Crystal & Theory & Remark & Formation energy per atom (E$_{form}$) [eV/atom] \\
\hline
melt-quenched amorphous SnO$_2$–SiO$_2$–ZrO$_2$–B$_2$O$_3$ (53.4 mol% SnO$_2$, 26.2 mol% SiO$_2$, 15.7 mol% ZrO$_2$, 4.7 mol% B$_2$O$_3$) & ML-r2SCAN+rVV10 & a learned potential made the glass & -2.33 \\
melt-quenched amorphous Ta$_2$O$_5$–P$_2$O$_5$–ZrO$_2$–Sc$_2$O$_3$ (47.8 mol% Ta$_2$O$_5$, 24.8 mol% P$_2$O$_5$, 23 mol% ZrO$_2$, 4.4 mol% Sc$_2$O$_3$) & ML-r2SCAN+rVV10 & a learned potential made the glass & -2.97 \\
amorphous As47Ge32Hf15W6 oxide & ML-r2SCAN+rVV10 & a learned potential made the glass & -1.98 \\
melt-quenched amorphous Al$_2$O$_3$–Y$_2$O$_3$ (54 mol% Al$_2$O$_3$, 46 mol% Y$_2$O$_3$) & ML-r2SCAN+rVV10 & a learned potential made the glass & -3.54 \\
melt-quenched amorphous B$_{54}$C$_{37}$N$_9$ (at.%, 2.314 g/cc) & ML-r2SCAN+rVV10 & a learned potential made the glass & 0.15 \\
melt-quenched amorphous Nb$_{17}$B$_{58}$P$_{25}$ (at.%) & ML-r2SCAN & a learned potential made the glass & -0.16 \\
melt-quenched amorphous In$_{42}$Se$_{58}$ (at.%) & ML-r2SCAN+rVV10 & a learned potential made the glass & -0.58 \\
amorphous Al86Lu14 oxynitride with 64% N & ML-r2SCAN+rVV10 & a learned potential made the glass & -2.05 \\